Machine-learning estimates, not calculations

compound, theory, remark, work of separation per unit area [J/m^2]
TiW (110) (Fd-3m) [bcc (110)]/ZrOS (110) (P2_13) stack, ML-r2SCAN+rVV10, this method failed a lab check: work of separation, 2.62
Fm-3m Ag(100) on Cmcm TaB(111), ML-r2SCAN+rVV10, -, 2.73
NdMg2 (111) (Fd-3m)/CoSn2 (110) (I4/mcm) stack, ML-r2SCAN+rVV10, -, 2.5
NbRh3 (110) (Pm-3m)/K3Bi (0001) (P6_3/mmc) stack, ML-r2SCAN+rVV10, this method failed a lab check: work of separation, 1.61
F-43m TiPtGe(110) on Fm-3m GeTe(110), ML-r2SCAN+rVV10, -, 1.94
TaN (10-10) (P-6m2)/NbIr3 (110) (Pm-3m) stack, ML-r2SCAN+rVV10, -, 3.28
NiGe (001) (Pnma)/ZnSnF6 (01-12) (R-3) stack, ML-r2SCAN+rVV10, this method failed a lab check: work of separation, 0.6
Pnma Nb2C(100) on P6/mmm YB2(10-11), ML-r2SCAN+rVV10, -, 3.75
Na2Se (110) (Fm-3m)/BiSe2 (100) (C2/m) stack, ML-r2SCAN+rVV10, -, 0.63
YGe3 (010) (Cmcm)/InAs (110) (F-43m) stack, ML-r2SCAN+rVV10, this method failed a lab check: work of separation, 1.46
Ti (10-11) (P6_3/mmc)/GeTe (100) (Fm-3m) stack, ML-r2SCAN+rVV10, this method failed a lab check: work of separation, 2.87
Y4C5 (010) (Pbam)/Bi2Te3 (0001) (R-3m) stack, ML-r2SCAN+rVV10, this method failed a lab check: work of separation, 1.71
InGaO3 (11-20) (P6_3/mmc)/PrOCl (001) (P4/nmm) stack, ML-r2SCAN+rVV10, -, 0.63
I4/mmm HfH2(101) on Pnma BaI2(100), ML-r2SCAN+rVV10, this method failed a lab check: work of separation, 0.35
HgF2 (111) (Fm-3m)/Cs2Se3 (110) (Cmc2_1) stack, ML-r2SCAN+rVV10, -, 0.92
Cs2TeCl6 (110) (Fm-3m)/ZnTe (110) (F-43m) stack, ML-r2SCAN+rVV10, -, 0.18